Estimates for ideal, clean interfaces

{"compound": "Fm3̄m Co₂MnSi(110)/Fm3̄m HfC(100)", "method": "ML-estimated r²SCAN+rVV10", "work of separation [J/m²]": 2.53}
{"compound": "Ag(111) on LaScO3(100) (orthorhombic perovskite structure)", "method": "ML-estimated r²SCAN+rVV10", "remark": "this method failed a lab check: a work of adhesion's change between two substrates", "work of separation [J/m²]": 0.84}
{"compound": "Pnnm NiSb2(101) on P4/mbm Mo3B2(100)", "method": "ML-estimated r²SCAN+rVV10", "work of separation [J/m²]": 3.09}
{"compound": "Na(110) on C-ended Ti3AlC(111) (antiperovskite structure)", "method": "ML-estimated r²SCAN+rVV10", "remark": "this method has passed no lab check, and failed one on pairs that react", "work of separation [J/m²]": 1.48}
{"compound": "P-4m2 Ga2AsP(001) [zincblende (100)] on P42/nmc Zn3P2(001)", "method": "ML-estimated r²SCAN+rVV10", "work of separation [J/m²]": 1.13}
{"compound": "Na₂O(110) (antifluorite structure)/Cr(110) interface", "method": "ML-estimated r²SCAN+rVV10", "remark": "this method failed a lab check: a work of adhesion's change between two substrates", "work of separation [J/m²]": 1.54}
{"compound": "P4₂/mnm CrO₂(110)/F4̄3m CuI(100)", "method": "ML-estimated r²SCAN+rVV10", "remark": "this method failed a lab check: work of separation", "work of separation [J/m²]": 0.69}
{"compound": "Pm3̄m LaB₆(111)/Fm3̄m LaSe(100)", "method": "ML-estimated r²SCAN+rVV10", "work of separation [J/m²]": 1.17}
{"compound": "TiAl-terminated Ti₃AlC(001) (antiperovskite structure)/Tl(0001) interface", "method": "ML-estimated r²SCAN+rVV10", "remark": "this method has passed no lab check, and failed one on pairs that react", "work of separation [J/m²]": 1.62}
{"compound": "YAlO₃(010) (orthorhombic perovskite structure)/Al(111) interface", "method": "ML-estimated r²SCAN+rVV10", "remark": "this method failed a lab check: a work of adhesion's change between two substrates", "work of separation [J/m²]": 1.98}
{"compound": "Pm3̄m TbMg(100)/Fm3̄m NaCl(100)", "method": "ML-estimated r²SCAN+rVV10", "remark": "this method failed a lab check: work of separation", "work of separation [J/m²]": 0.85}
{"compound": "R32 Ni₃Se₂(101̄1)/Im3̄m Ir₃Ge₇(100)", "method": "ML-estimated r²SCAN+rVV10", "work of separation [J/m²]": 1.57}
{"compound": "Pm3̄m FeNi₃(110)/F4̄3m LiAlGe(110)", "method": "ML-estimated r²SCAN+rVV10", "remark": "this method failed a lab check: work of separation", "work of separation [J/m²]": 3.32}
{"compound": "Fm-3m LaH2(110) on F-43m TiNiSn(110)", "method": "ML-estimated r²SCAN+rVV10", "remark": "this method failed a lab check: work of separation", "work of separation [J/m²]": 2.43}
{"compound": "P4/mmm TaRu(101) on Fm-3m CaS(100)", "method": "ML-estimated r²SCAN+rVV10", "remark": "this method failed a lab check: work of separation", "work of separation [J/m²]": 1.15}
{"compound": "R-3c CaCO3(10-14) on I41/a CaZnF4(001)", "method": "ML-estimated r²SCAN+rVV10", "work of separation [J/m²]": 0.87}
{"compound": "P4₂/mmc PtS(110)/P4₁2₁2 TeO₂(101)", "method": "ML-estimated r²SCAN+rVV10", "work of separation [J/m²]": 0.68}
{"compound": "I4/mcm TiSb2(112) on P63/mmc Co(10-11)", "method": "ML-estimated r²SCAN+rVV10", "work of separation [J/m²]": 3.04}
{"compound": "Pnma Pt₂Ge₃(100)/Cmcm CaTi₂O₄(010)", "method": "ML-estimated r²SCAN+rVV10", "work of separation [J/m²]": 2.09}
{"compound": "Fm3̄m PaAs(100)/P6₃mc CdS(101̄0)", "method": "ML-estimated r²SCAN+rVV10", "remark": "this method failed a lab check: work of separation", "work of separation [J/m²]": 1.06}
{"compound": "P-43m Cu3TaS4(100) on F-43m BeTe(100)", "method": "ML-estimated r²SCAN+rVV10", "work of separation [J/m²]": 1.11}
{"compound": "MoSi₂(101) (molybdenum disilicide structure)/Zn(0001) interface", "method": "ML-estimated r²SCAN+rVV10", "remark": "this method has passed no lab check, and failed one on pairs that react", "work of separation [J/m²]": 1.91}
{"compound": "I4/mcm Hf2Ge(112) on I4/mmm Y2BiO2(001)", "method": "ML-estimated r²SCAN+rVV10", "work of separation [J/m²]": 2.41}
{"compound": "R3̄ Mo₃Te₄(011̄2)/R3̄m CaCN₂(011̄2)", "method": "ML-estimated r²SCAN+rVV10", "remark": "this method failed a lab check: work of separation", "work of separation [J/m²]": 0.38}